Estimates, from a fitted model

Columns: ML-estimated refractive index; ML-estimated thermal conductivity [W/mK]; ML-estimated bulk modulus [GPa]; ML-estimated band gap [eV]; ML-estimated volume per atom [Å³ per atom]
Ca2Al2InNi4F21, 1.4 2.0 77 5.38 12.17
CsSbIr2S5, 3.1 2.2 46.1 1.28 23.1
ScHP4O12, 1.6 3.1 36.5 7.08 12.93
Sr(BrO3)2 (Pa-3, cubic), 1.7 1.7 32.2 5.25 16.24
Na3Rb3Al2F12, 1.4 1.6 44.2 10.05 14.33
Ca2Zn2OF6, 1.5 1.8 87 6.87 12.45
Fe3BiO4, 2.5 3.2 109 1.20 12.52
KCdBr3, 1.8 0.56 20.2 4.05 30.3
Cs2TcI0.7Br5.3, 2.0 0.45 13.0 1.74 35.2
SiOS, 1.8 6.9 24.1 5.57 19.60
Cs2Ga3Mo4P3O25, 1.8 2.3 38.2 3.48 15.43
Cd(NH3)2F2, 1.5 2.1 21.8 5.19 9.98
Pb0.552Cd0.2457Mn0.0273Sr0.175F2, 1.7 0.8 65 5.21 15.64
IrPb2O3Cl2, 2.4 1.7 57 2.05 18.26
Li2Cd2Te3O12, 1.9 2.9 105 3.46 11.89
Na3SiNiPO7 (P21/m, monoclinic), 1.6 2.0 73 4.47 11.73
Na3MnVCO7, 1.7 1.6 59 2.55 12.59
H5C4BrN4O2, 1.7 1.9 11.7 3.37 11.07
Na2Fe0.94Cr0.06S2O14H12, 1.5 1.4 33.1 3.51 9.62
Ca6C2S5O17, 1.7 1.7 55 5.84 13.60
Cl6Ge2H8Te (Fm-3m, cubic), 1.7 1.1 9.0 3.85 19.05
BaH12F2O6, 1.5 1.3 25.7 7.00 9.41
Mg7Ti3O12F2, 1.9 4.1 142 4.00 10.41
KRbBeF4, 1.4 1.4 28.5 10.06 16.04
Ba2MnScAsO3, 2.6 2.2 76 0.99 18.47
Rb2CuBr4(H2O)2 (P42/mnm, tetragonal), 1.7 0.9 15.9 2.61 20.3
(PH4)2SnCl6, 1.7 1.0 9.7 4.31 17.54
Cs2SrSiO4, 1.7 1.0 52 5.47 19.19
H2Se, 1.8 4.2 7.9 4.24 17.22
CaHfSi2O7, 1.7 4.0 152 7.06 12.29
K2LiZn2H5C4O14, 1.6 1.1 35.9 5.69 10.70
Ba0.218Cd0.654Ca0.983Sr0.147Si2O6, 1.7 2.3 103 5.59 12.53